Ba3TaAs3O (space group Pnma), Rb on Ba's site by an ML model of the study of a defect (r2SCAN+rVV10, against HSE06's band edges, with one trapped carrier's self-interaction removed) (remark: further charges may be stable) => ΔH$_f$ of the defect at E$_F$ = E$_{VBM}$ + E$_g$/2 in its most favorable growth limit 0.53 eV
CdZn2Se3 (space group Cc), Al on Zn's site by an ML model of the study of a defect (r2SCAN+rVV10, against HSE06's band edges, with one trapped carrier's self-interaction removed) (remark: further charges may be stable) => ΔH$_f$ of the defect at E$_F$ = E$_{VBM}$ + E$_g$/2 in its most favorable growth limit -0.37 eV
CaB$_2$O$_4$ (calcium metaborate) (space group #15), Ca$_\text{B}$, defect formation energy minimized over growth conditions by ML-r2SCAN with HSE06 band edges (remark: further charges may be stable) => formation energy for E$_F$ in the middle of the band gap 2.10 eV
KCuGeS3 (space group C2/c), S on Cu's site, in the growth that favours it most by ML-r2SCAN+rVV10 with HSE06 band edges (remark: further charges may be stable) => formation energy for E$_F$ in the middle of the band gap 1.69 eV
ScSbTe3 (space group Pnma), Sc vacancy, in the growth that favours it most by ML-r2SCAN+rVV10 with HSE06 band edges (remark: further charges may be stable) => formation energy for E$_F$ in the middle of the band gap 0.88 eV
BaTiO3 (space group Amm2), interstitial H by an ML model of the study of a defect (r2SCAN, against HSE06's band edges) (remark: further charges may be stable) => ΔH$_f$ of the defect at E$_F$ = E$_{VBM}$ + E$_g$/2 in its most favorable growth limit 0.50 eV
C$_9$H$_{16}$DyNaO$_9$ (space group #2), B$_\text{C}$, defect formation energy minimized over growth conditions by ML-r2SCAN with HSE06 band edges (remark: further charges may be stable) => formation energy for E$_F$ in the middle of the band gap 1.84 eV
Cd$_4$Te$_3$Se (space group #215), V$_\text{Cd}$, defect formation energy minimized over growth conditions by ML-r2SCAN with HSE06 band edges (remark: further charges may be stable) => formation energy for E$_F$ in the middle of the band gap 1.42 eV
Sr6TiO8 (space group Fm-3m), Li on Sr's site, in the growth that favours it most by ML-r2SCAN with HSE06 band edges (remark: further charges may be stable) => formation energy for E$_F$ in the middle of the band gap 0.03 eV
NaZnP (sodium zinc phosphide) (space group #129), Na$_\text{Zn}$, defect formation energy minimized over growth conditions by ML-r2SCAN with HSE06 band edges (remark: further charges may be stable) => formation energy for E$_F$ in the middle of the band gap 0.10 eV
Ag$_2$CuPS$_4$ (space group #82), Al$_\text{i}$ by an ML model of the study of a defect (r2SCAN, against HSE06's band edges) (remark: further charges may be stable) => ΔH$_f$ of the defect at E$_F$ = E$_{VBM}$ + E$_g$/2 in its most favorable growth limit 4.18 eV
GeSb2S4 (space group R3m), Sb on Ge's site, in the growth that favours it most by ML-r2SCAN+rVV10 with HSE06 band edges (remark: further charges may be stable) => formation energy for E$_F$ in the middle of the band gap 0.06 eV